# Machine-learning estimates for real and hypothetical materials (not first-principles results)

ScPd3 on AlP(001) was studied in ML-r2SCAN with HSE06 band edges (remark: this method failed a lab check), where its electron barrier equals 0.6 eV.
CaBi2O4 in C2/m was studied in ML-r2SCAN+U, where its bulk modulus equals 40 GPa.
melt-quenched amorphous Ta2O5-Ga2O3-K2O-TiO2 (molar ratio 51.8:15.2:11.6:21.4) was studied in ML-r2SCAN+rVV10 (remark: a learned potential made the glass), where its density equals 6.4 g/cm³.
Within ML-r2SCAN meta-GGA, NiTi8Zn3 (1 0 0) in P4/mmm, #123 is found to have a work function of 3.6 eV.
Within ML-r2SCAN meta-GGA, CoGa3Tm in I4mm, #107 is found to have a shear modulus of 43 GPa.
Mg_i migration in Ge16Mg31Tl in I-43m, #217 (path: the easiest) was studied in ML-r2SCAN on a learned potential's paths, where its migration barrier equals 0.6 eV.
Dilute-limit S incorporation in indium metal in Fm-3m, #225 was studied in ML-r2SCAN meta-GGA, where its heat of solution from its element equals 0.2 eV.
BaMn2O6Sr in Cmmm, #65 was studied in ML-r2SCAN+U, where its electron effective mass equals 0.5 electron masses.
the In0.3125Al0.375Ga0.3125As/InAlAs (In fraction 0.625) heterojunction, (001) orientation, at the in-plane lattice constant of InP was studied in ML-HSE06 + spin-orbit coupling (remark: this method failed a lab check), where its electron barrier from the first layer into the second equals -0.1 eV.
single-layer WSSe (Se side down) supported on Ir (110) was studied in ML-r2SCAN+rVV10, where its unrelaxed work of separation equals 1.5 J/m².
Within ML-r2SCAN meta-GGA, CdGa4O7 (3 1 -1) in C2/c, #15 is found to have a surface energy of 1.1 J/m².
Within ML-r2SCAN+rVV10, AgCrKO4 (0 1 0) in P21/m, #11 is found to have a surface energy of 0.4 J/m².
A hydrogen vacancy (V_H) in C12H12CdCl2N2O2 in P-1, #2 was studied in ML-HSE06 hybrid DFT (remark: further charges may be stable), where its transition level above valence band (0/-1) equals 2.8 eV.
amorphous Al58In24Zn18 oxide was studied in ML-r2SCAN meta-GGA (remark: a learned potential made the glass), where its static dielectric constant equals 11.
CrN5Zn6 in P63/mcm, #193 was studied in ML-HSE06 hybrid DFT, where its electronic permittivity equals 7.6.
Within ML-r2SCAN on a learned potential's paths, Nb_i migration in AlMg4Nb5 in P4/mmm, #123 (path: the easiest) is found to have a migration barrier of 0.4 eV.
a CdTc/a-Al2O3 stack, with 4.5 interfacial O atoms per nm² was studied in ML-r2SCAN meta-GGA (remark: a learned potential made the glass), where its unrelaxed work of separation equals 2.1 J/m².
the Zr (0001)/Ni2Si (100) (Co2Si type) interface was studied in ML-r2SCAN+rVV10 (remark: this method failed a lab check), where its work of separation equals 4.3 J/m².
Within an ML model of a dielectric-dependent hybrid + spin-orbit coupling, the KTa0.5Sb0.5O3/Sr0.5Pb0.5TiO3 heterojunction, (001) orientation, at the in-plane lattice constant of K0.5Ag0.5TaO3 (remark: this method failed a lab check) is found to have an electron barrier from the first layer into the second of -1.0 eV.
Within ML-r2SCAN meta-GGA, Al2C2O2ScY in R-3m, #166 is found to have an electronic permittivity by r2SCAN of 7.4.
Ba2RuAuN in I-42m was studied in ML-HSE06 hybrid DFT, where its estimated band gap equals 0.0 eV.
As2La10OSe10Yb in P4mm, #99 was studied in ML-r2SCAN meta-GGA, where its phonon-limited resistivity at 300 K equals 68 μΩ cm.
Within ML-r2SCAN meta-GGA, amorphous Hf63C24Zr13 oxide (remark: a learned potential made the glass) is found to have a static dielectric constant of 16.
Within an ML model of the study of adsorption in HSE06 (starting from r2SCAN+rVV10's structures), Cd2CuGaS4 (0 2 1) in P2, #3 is found to have an adsorption energy of O by HSE06 of 2.4 eV.
I-42d AgAlSe2(101) on Pm-3m FeRh(110) was studied in ML-r2SCAN+rVV10 (remark: this method failed a lab check), where its work of separation equals 1.9 J/m².
Within ML-r2SCAN+rVV10, Th2ScH2I5Br2 in P21 is found to have an electron effective mass of 5 electron masses.
AsCaNSr2 in Imma, #74 was studied in ML-r2SCAN+rVV10, where its formation energy equals -1.2 eV per atom.
Within ML-r2SCAN meta-GGA, Ga2AsP (001) contacted by WGe2 is found to have an interface energy of 1.3 J/m².
the Cu(Mg) alloy at 900 K was studied in ML-r2SCAN meta-GGA, where its free energy of segregation to grain boundaries equals -0.4 eV.
Within ML-HSE06 hybrid DFT, La2Si2O7 in P-1 (remark: without LO-TO splitting) is found to have a highest zone-center phonon of 1045 cm⁻¹.
The (023) surface of In5Ge4Te2S2 in Cmcm was studied in ML-DFT (PBEsol), where its work function equals 4.6 eV.
Bi3O8Ti in P1, #1 was studied in ML-HSE06 hybrid DFT, where its electronic permittivity equals 5.9.